Rough figures, taken from calculations and perturbed at random

At the approximate HSE06 level, the Ga_As-Se_As pair in zinc-blende GaAs (space group F-43m) (remark: at or just beyond a band edge in HSE06) shows a transition level above valence band (+2/+1) of 0.07 eV.

According to approximate r2SCAN, the interstitial Pt atom in charge state 0 in BN (zinc-blende) has a migration barrier (in all three dimensions) of 4.56 eV.